A fitted model's guesses (not simulated directly).

We ran ML-r2SCAN with HSE06 band edges on GaN (000-1) with a PtSi overlayer (remark: this method failed a lab check) and found that its Φ_Bn is 0.70 eV.
We ran ML-r2SCAN with HSE06 band edges on Si (001) with a ZrNi overlayer (remark: this method failed a lab check) and found that its Φ_Bn is 0.33 eV.
When Gd5Si3 on c-BN(110) is calculated with ML-r2SCAN with HSE06 band edges (remark: this method failed a lab check; 4f levels left out), the Φ_Bn is 2.48 eV.
We ran ML-r2SCAN with HSE06 band edges on Ge (110) with a Fe3Pt overlayer (remark: this method failed a lab check) and found that its Φ_Bn is 0.56 eV.
We ran ML-r2SCAN with HSE06 band edges on β-Ga2O3 (001) with a La2Sn5 overlayer (remark: this method failed a lab check) and found that its Φ_Bn is 0.13 eV.
We ran ML-r2SCAN with HSE06 band edges on Pt3Te4 on 6H-SiC(000-1) (remark: this method failed a lab check) and found that its Φ_Bn is 1.30 eV.
We ran ML-r2SCAN with HSE06 band edges on RhSi on Cd2SeTe(110) (remark: this method failed a lab check) and found that its Φ_Bn is -0.06 eV.
We ran ML-r2SCAN with HSE06 band edges on InP (001) with a Hf2Ga3 overlayer (remark: this method failed a lab check) and found that its Φ_Bn is 0.36 eV.
When GaN (000-1) with a ZrCo2 overlayer is calculated with ML-r2SCAN with HSE06 band edges (remark: this method failed a lab check), the Φ_Bn is 0.77 eV.
When O-terminated diamond (110) with a TaRu overlayer is calculated with ML-r2SCAN with HSE06 band edges (remark: this method failed a lab check), the Φ_Bn is 3.20 eV.
When AlP (001) with a ScNiGa2 overlayer is calculated with ML-r2SCAN with HSE06 band edges (remark: this method failed a lab check), the Φ_Bn is 0.39 eV.
When Pt2Sn3 on Si(110), with segregated Se is calculated with ML-r2SCAN with HSE06 band edges (remark: this method failed a lab check), the Φ_Bn is 0.49 eV.
When diamond (001) with a Hf2Ga3 overlayer is calculated with ML-r2SCAN with HSE06 band edges (remark: this method failed a lab check), the Φ_Bn is 3.91 eV.
We ran ML-r2SCAN with HSE06 band edges on diamond (111) with an YB2 overlayer (remark: this method failed a lab check) and found that its Φ_Bn is 4.23 eV.
We ran ML-r2SCAN with HSE06 band edges on NbNi3 on Ge(110) (remark: this method failed a lab check) and found that its Φ_Bn is 0.51 eV.
We ran ML-r2SCAN with HSE06 band edges on HfGe2 on Si(001) (remark: this method failed a lab check) and found that its Φ_Bn is 0.32 eV.
When Nb3Rh on Si(001), with segregated Cl is calculated with ML-r2SCAN with HSE06 band edges (remark: this method failed a lab check), the Φ_Bn is 0.44 eV.
When 4H-SiC (000-1) with a Zr6FeAl2 overlayer is calculated with ML-r2SCAN with HSE06 band edges (remark: this method failed a lab check), the Φ_Bn is 1.31 eV.
We ran ML-r2SCAN with HSE06 band edges on V3Sb on AlP(001) (remark: this method failed a lab check) and found that its Φ_Bn is 0.67 eV.
When V3Ge on Si(001), with segregated Te is calculated with ML-r2SCAN with HSE06 band edges (remark: this method failed a lab check), the Φ_Bn is 0.39 eV.
When CdTe (001) with a Ni5Ga3 overlayer is calculated with ML-r2SCAN with HSE06 band edges (remark: this method failed a lab check), the Φ_Bn is 0.41 eV.
When 6H-SiC (000-1) with a LaRu2 overlayer is calculated with ML-r2SCAN with HSE06 band edges (remark: this method failed a lab check), the Φ_Bn is 1.27 eV.
We ran ML-r2SCAN with HSE06 band edges on α-Ga2O3 (11-20) with a TaV2 overlayer (remark: this method failed a lab check) and found that its Φ_Bn is 0.34 eV.
We ran ML-r2SCAN with HSE06 band edges on SiGe (001) with a Hf2Au overlayer (remark: this method failed a lab check) and found that its Φ_Bn is 0.46 eV.
When PdAs2 on α-Ga2O3(11-20) is calculated with ML-r2SCAN with HSE06 band edges (remark: this method failed a lab check), the Φ_Bn is 1.17 eV.
When VPd3 on ZnTe(001) is calculated with ML-r2SCAN with HSE06 band edges (remark: this method failed a lab check), the Φ_Bn is 1.37 eV.
When β-Ga2O3 (100) with a Ca2N overlayer is calculated with ML-r2SCAN with HSE06 band edges (remark: this method failed a lab check), the Φ_Bn is 0.06 eV.
We ran ML-r2SCAN with HSE06 band edges on AlN (10-10) with a Fe3Si overlayer (remark: this method failed a lab check) and found that its Φ_Bn is 2.66 eV.
We ran ML-r2SCAN with HSE06 band edges on ZrBi on 6H-SiC(0001) (remark: this method failed a lab check) and found that its Φ_Bn is 0.92 eV.
When CdSe (0001) with a Sc2Sb overlayer is calculated with ML-r2SCAN with HSE06 band edges (remark: this method failed a lab check), the Φ_Bn is -0.59 eV.
We ran ML-r2SCAN with HSE06 band edges on CoSn2 on Si(111) (remark: this method failed a lab check) and found that its Φ_Bn is 0.60 eV.
When NbPd3 on α-Ga2O3(0001) is calculated with ML-r2SCAN with HSE06 band edges (remark: this method failed a lab check), the Φ_Bn is 0.83 eV.